According to ML-r²SCAN, ScIn3GaP3N10 (Cm) (at T = 300 K) has a LTC along the c-axis of 11.0 W/(m·K).
At the ML-r²SCAN level, SrTiO3 (R3m) (at T = 300 K) shows a LTC along the c-axis of 6.0 W/(m·K).